Surrogate-model predictions

antifluorite Rh2P(100)/hexagonal SrPd5(0001) interface by ML-estimated r2SCAN+rVV10 -> work of separation 3.5 J/m²
cubic CaTe(100)/trirutile MgSb2O6(100) interface by ML-estimated r2SCAN+rVV10 -> work of separation 1.1 J/m²